Estimated by a model fitted to DFT

Formula & System & Functional & Remark & Result \\
\hline
baddeleyite-type HfO2 & nearest-neighbor pair of N substituting for O and Lu on the Hf site & ML-HSE06 & shallow levels aren't counted & +3/+2 thermodynamic level (from VBM) 1.52 eV \\
4H-SiC & substitutional Mg on the C site in the first coordination shell of interstitial O & ML-estimated HSE06 & shallow levels aren't counted & transition level above valence band (+3/+2) 0.01 eV \\